Estimates only: a machine-learned model predicted what each named method would give, and no value below is a calculation or measurement. Some random noise has been added.

ML-estimated r2SCAN film-substrate work of separation (including relaxation, with the impurity remaining on the surface where it is more stable) for Bi(0001) in contact with B-ended ZrB2(0001) (aluminium diboride structure) across an interface containing P at 1 monolayer coverage (remark: not checked against measurements): about 0.5 J/m².
If ML-estimated r2SCAN is used for Ag(001) in contact with MgF2(110) (rutile structure) across an interface containing an amount of H equivalent to 1.00 ML (remark: not checked against measurements), the resulting interfacial work of separation (both surfaces relaxed, impurity retained by the one that binds it more strongly) is about 0.1 J/m².
The ML-estimated r2SCAN+rVV10 result for the work of separation after relaxation of the Ru(0001)/MgO(110) (rock salt structure) interface after the addition of a sheet density of 7.2e14 Zr atoms per cm² (remark: this method failed a lab check: a work of adhesion's change between two substrates) is 3.2 J/m².
At the ML-estimated r2SCAN+rVV10 level, the relaxed separation energy per unit area for In(101) deposited over an amount of Cr equivalent to 1.33 ML on MoSi-ended A15-type Mo3Si(001) (remark: this method has passed no lab check, and failed one on pairs that react) is 3.36 J/m2.
Property: relaxed work of adhesion; system: Pb(001) on Y2SiO5(001) (X2 oxyorthosilicate structure) with S impurities at 7.6e14 cm⁻² trapped beneath the film (remark: not checked against measurements); ML-estimated r2SCAN value: 0.8 J/m².
For Sn(100) in contact with FeB-type HfSi(210) across an interface containing 6.6 Mn atoms per square nanometre (remark: this method has passed no lab check, and failed one on pairs that react), we find the ML-estimated r2SCAN+rVV10 work of separation to be about 2.53 J/m².
The ML-estimated r2SCAN+rVV10 functional places the impurity-modified work of separation for Sn(100) on TaSi2(10-11) (C40 structure) with 13.5 atoms/nm² of B between them (remark: this method has passed no lab check, and failed one on pairs that react) at 1.0 J/m2.
For reference, the ML-estimated r2SCAN relaxed work of separation for the Ag(111)/Hf-ended HfB2(0001) (aluminium diboride structure) stack with a sheet density of 1.2e15 C atoms per cm² between the layers (remark: not checked against measurements) is 1.6 J/m².
In this work, the relaxed film-substrate work of separation for rhombohedral trifluoride-type AlF3(01-12) coated with Al(111), with a sheet density of 4.9e14 B atoms per cm² at the boundary (remark: this method failed a lab check: a work of adhesion's change between two substrates) at the ML-estimated r2SCAN+rVV10 level is 0.67 J/m².
We report the ML-estimated r2SCAN relaxed adhesion energy (work per area to split the interface, minimized over which surface keeps the impurity) for La(111) in contact with Ti-ended TiB2(0001) (aluminium diboride structure) across an interface containing C impurities at 1.3e15 cm⁻² (remark: not checked against measurements) as about 3.9 J/m2.
For the Nb(110)/CrB-type NbB(111) boundary decorated with 4.0 atoms/nm² of Ti (remark: this method has passed no lab check, and failed one on pairs that react), ML-estimated r2SCAN+rVV10 gives the relaxed separation work as 3.6 J/m².
